Machine-learning estimates, not calculations

4H-SiC, Al on Si's site next to Au on C's site by ML-estimated HSE06 (remark: shallow levels aren't counted) => energy of the +1/0 transition below the conduction band bottom 2.49 eV
GaN (space group P63mc), Mn migration by the interstitial mechanism, wurtzite, charge +3 by ML-predicted r2SCAN => migration barrier 1.33 eV
HfO2 (space group Pca21), O vacancy in the first coordination shell of Cr at an interstitial site by ML-HSE06 => binding energy (positive if they attract) (v_O(+2) + Cr_i(+4) → v_O–Cr_i(+6)) -0.85 eV
Ga2O3 (space group C2/m), Si interstitial in charge state 0, β-phase by estimated r2SCAN => migration energy 0.55 eV